Machine-learning estimates, not calculations

When the NiSi(210)/Mo(110) interface is calculated with ML-predicted r2SCAN+rVV10 (remark: this method has passed no lab check, and failed one on pairs that react), the work of separation W_sep is 4.01 J/m2.

We ran ML-predicted r2SCAN+rVV10 on Pnnm PtGe2(010) on Im-3m Ta(110) and found that its work of separation W_sep is 3.52 J/m2.

We ran ML-predicted r2SCAN+rVV10 on I41/amd WB(001) on Cmmm BiTi8O7(010) and found that its work of separation W_sep is 2.73 J/m2.

We ran ML-predicted r2SCAN+rVV10 on the diamond-structured C(110)/Sr(001) interface (remark: this method failed its lab check) and found that its work of separation W_sep is 2.23 J/m2.

When a rhombohedral GaF₃(101̄4)/1:2 ordered perovskite Ba₃MgNb₂O₉(112̄0) junction is calculated with ML-predicted r2SCAN+rVV10, the work of separation W_sep is 1.95 J/m2.

When a tetragonal NbAs(001)/tetragonal PdHg(101) junction is calculated with ML-predicted r2SCAN+rVV10, the work of separation W_sep is 3.07 J/m2.

We ran ML-predicted r2SCAN+rVV10 on an orthorhombic Na₂PtO₂(001)/cubic NaF(100) junction and found that its work of separation W_sep is 0.52 J/m2.

We ran ML-predicted r2SCAN+rVV10 on a cubic Mg₃NF₃(100)/tetragonal AgAlSe₂(101) junction and found that its work of separation W_sep is 0.53 J/m2.

When the LiYF₄(112)/Os(0001) interface is calculated with ML-predicted r2SCAN+rVV10 (remark: this method failed a lab check: a work of adhesion's change between two substrates), the work of separation W_sep is 0.66 J/m2.

When a cubic Cu₃Au(111)/orthorhombic RuAs₂(010) junction is calculated with ML-predicted r2SCAN+rVV10 (remark: this method failed a lab check: work of separation), the work of separation W_sep is 2 J/m2.

When the Al-ended AlB₂(0001)/Ca(111) interface is calculated with ML-predicted r2SCAN+rVV10 (remark: this method has passed no lab check, and failed one on pairs that react), the work of separation W_sep is 1.53 J/m2.

When Fm-3m ScSe(100) on R-3m RbLaS2(10-11) is calculated with ML-predicted r2SCAN+rVV10 (remark: this method failed a lab check: work of separation), the work of separation W_sep is 0.32 J/m2.

When a C49 ZrSi₂(001)/rock-salt ErAs(100) junction is calculated with ML-predicted r2SCAN+rVV10, the work of separation W_sep is 1.38 J/m2.

We ran ML-predicted r2SCAN+rVV10 on the CdF₂(110)/CuZn(110) interface (remark: this method failed a lab check: a work of adhesion's change between two substrates) and found that its work of separation W_sep is 1.13 J/m2.

When Fm-3m NbN(100) on P63/mmc NiSb(10-10) is calculated with ML-predicted r2SCAN+rVV10, the work of separation W_sep is 1.27 J/m2.

When a B2 TbMg(100)/cubic K₂O(110) junction is calculated with ML-predicted r2SCAN+rVV10 (remark: this method failed a lab check: work of separation), the work of separation W_sep is 1.42 J/m2.

When an orthorhombic MoP₂(010)/orthorhombic BaH₂(001) junction is calculated with ML-predicted r2SCAN+rVV10 (remark: this method failed a lab check: work of separation), the work of separation W_sep is 0.65 J/m2.

We ran ML-predicted r2SCAN+rVV10 on an orthorhombic perovskite NaMgF₃(010)/tetragonal WO₃(001) junction and found that its work of separation W_sep is 0.4 J/m2.

When a monoclinic As₂Te₃(001)/trigonal PtS₂(0001) junction is calculated with ML-predicted r2SCAN+rVV10, the work of separation W_sep is 0.28 J/m2.

We ran ML-predicted r2SCAN+rVV10 on Pm-3m PrMg(110) on P213 RhSi(110) and found that its work of separation W_sep is 2.93 J/m2.

We ran ML-predicted r2SCAN+rVV10 on Im-3m Mo(110) on Fm-3m K2PdCl6(110) (remark: this method failed a lab check: work of separation) and found that its work of separation W_sep is 2.15 J/m2.

When a tetragonal Ba₄As₂O(001)/rhombohedral ZnPtF₆(011̄2) junction is calculated with ML-predicted r2SCAN+rVV10, the work of separation W_sep is 1.54 J/m2.

When a fcc Au(100)/cubic Li₂Se(110) junction is calculated with ML-predicted r2SCAN+rVV10 (remark: this method failed a lab check: work of separation), the work of separation W_sep is 1 J/m2.

When a tetragonal FePt(100)/cubic RuAl(110) junction is calculated with ML-predicted r2SCAN+rVV10, the work of separation W_sep is 3.86 J/m2.

We ran ML-predicted r2SCAN+rVV10 on a cubic RuGe(100)/hexagonal AlN(101̄0) junction and found that its work of separation W_sep is 2.25 J/m2.

When Os(0001) on TaC(110) (rock salt structure) is calculated with ML-predicted r2SCAN+rVV10 (remark: this method has passed no lab check, and failed one on pairs that react), the work of separation W_sep is 5.16 J/m2.

When a cubic V₃Sb(100)/kagome CoSn(202̄1) junction is calculated with ML-predicted r2SCAN+rVV10, the work of separation W_sep is 3.13 J/m2.

When an orthorhombic PtSi(101)/cubic YPt₃(110) junction is calculated with ML-predicted r2SCAN+rVV10, the work of separation W_sep is 4.01 J/m2.

When the SnO₂(101)/Pb(111) interface is calculated with ML-predicted r2SCAN+rVV10 (remark: this method failed a lab check: a work of adhesion's change between two substrates), the work of separation W_sep is 1.01 J/m2.

When P2/c InNbO4(11-1) on Fddd InOF(011) is calculated with ML-predicted r2SCAN+rVV10, the work of separation W_sep is 1.66 J/m2.

We ran ML-predicted r2SCAN+rVV10 on a fluorite-type NiSi₂(110)/rhombohedral BiFeO₃(112̄0) junction (remark: this method failed a lab check: work of separation) and found that its work of separation W_sep is 2.11 J/m2.

When a cubic ScS(100)/tetragonal ZrO₂(001) junction is calculated with ML-predicted r2SCAN+rVV10 (remark: this method failed a lab check: work of separation), the work of separation W_sep is 1.83 J/m2.